Machine-learning estimates, not calculations

Na4OI2(001) covered by SrTl(100) by ML-estimated r2SCAN+rVV10 (remark: this method failed a lab check: work of separation) -> work of separation 0.2 J/m²
BaMgF4(010) covered by AlInP2(112) [zincblende (110)] by ML-estimated r2SCAN+rVV10 -> work of separation 0.9 J/m²
ZnSnP2(110) covered by YPt2(110) by ML-estimated r2SCAN+rVV10 (remark: this method failed a lab check: work of separation) -> work of separation 2 J/m²
ZrPtGe(100) covered by Ni2B(101) by ML-estimated r2SCAN+rVV10 -> work of separation 4.4 J/m²
P6/mmm VB2(10-12) on P63/mmc Ru(10-11) by ML-estimated r2SCAN+rVV10 -> work of separation 4.9 J/m²
TbMg(111) covered by NiSb2(010) by ML-estimated r2SCAN+rVV10 -> work of separation 2.5 J/m²
LaLuO3(001) covered by Be(0001) by ML-estimated r2SCAN+rVV10 (remark: this method failed a lab check: work of separation) -> work of separation 1.7 J/m²
Er2O2Se(0001) covered by hexagonal GaN(0001)A by ML-estimated r2SCAN+rVV10 -> work of separation 2.2 J/m²
CoGe(100) covered by ScAl3(110) by ML-estimated r2SCAN+rVV10 -> work of separation 2.9 J/m²
Ge2Sb2Te5(0001) covered by Zn2SnO4(101) [spinel (111)] by ML-estimated r2SCAN+rVV10 -> work of separation 0.5 J/m²
Al(001) deposited on CoSi2(111) (fluorite structure) by ML-estimated r2SCAN+rVV10 (remark: this method has passed no lab check, and failed one on pairs that react) -> work of separation 2.4 J/m²
ZrIr3(111) covered by Nb2GaC(0001) by ML-estimated r2SCAN+rVV10 -> work of separation 5.4 J/m²
LaRu2(100) covered by Zr(0001) by ML-estimated r2SCAN+rVV10 -> work of separation 4 J/m²
YTaO4(010) covered by Ti(10-11) by ML-estimated r2SCAN+rVV10 (remark: this method failed a lab check: work of separation) -> work of separation 2 J/m²
SnTe(111) covered by CeO2(111) by ML-estimated r2SCAN+rVV10 -> work of separation 0.5 J/m²
InSb(111)A covered by Mg(0001) by ML-estimated r2SCAN+rVV10 (remark: this method failed a lab check: work of separation) -> work of separation 0.9 J/m²
Pm-3m ScPt(111) on Fm-3m HfO2(111) by ML-estimated r2SCAN+rVV10 (remark: this method failed a lab check: work of separation) -> work of separation 1.4 J/m²
HoRh(100) covered by Ti2O3(01-12) by ML-estimated r2SCAN+rVV10 -> work of separation 2.7 J/m²
Sr3P2O8(01-15) covered by PdCu3(100) by ML-estimated r2SCAN+rVV10 (remark: this method failed a lab check: work of separation) -> work of separation 1.1 J/m²
Ag(111) deposited on B2O3(01−11) (trigonal boria structure) by ML-estimated r2SCAN+rVV10 (remark: this method failed a lab check: a work of adhesion's change between two substrates) -> work of separation 0.3 J/m²
AlGaN2(010) [wurtzite (10-10)] covered by TaMoN(001) by ML-estimated r2SCAN+rVV10 (remark: this method failed a lab check: work of separation) -> work of separation 1.9 J/m²
KMgH3(110) covered by perovskite CaSnO3(100) by ML-estimated r2SCAN+rVV10 -> work of separation 2.3 J/m²
NdPt2(111) covered by MoN(11-20) by ML-estimated r2SCAN+rVV10 -> work of separation 3.8 J/m²
GdNbO4(110) covered by Ir2P(111) by ML-estimated r2SCAN+rVV10 (remark: this method failed a lab check: work of separation) -> work of separation 1.1 J/m²